Estimates, from a fitted model

Columns: ML-estimated bulk modulus [GPa]; ML-estimated Debye θ [K]; ML-estimated highest phonon frequency [cm⁻¹]; ML-estimated Young's modulus [GPa]; ML-estimated hardness H [GPa]
Ta2TlC | 188 275 647 208 4.1
Tm2Mg2Al6SiC6 | 133 601 707 232 8
BaMgHf2O6 | 165 485 773 251 12
Ca2O3 | 106 560 718 142 5.7
CsBGeO4 (space group Pna2_1, no. 33) | 59 371 1104 89 6.5
Sr2SnSeS4O15 | 34.8 307 1221 48.8 2.8
Sr2Al7In3O17 | 124 491 890 140 8
K0.37Na1.63MgC2O6 | 64 506 1474 85 2.9
Ru0.4Sn0.6Te | 48.5 198 214 70 2.4
K0.3Na1.7MgC2O6 | 65 508 1472 85 2.9
Ti2.88Zr0.12Al1.1N1.8 | 188 687 586 291 4.1
Cr2GeO4 | 133 496 722 170 11
Cs2ScSO4F3 | 28.9 246 1127 40.8 2.5
ZrGe | 130 416 265 192 8
Y2Ir4O11 | 192 378 719 181 10
Zr0.97V0.03C0.91 | 221 691 511 393 26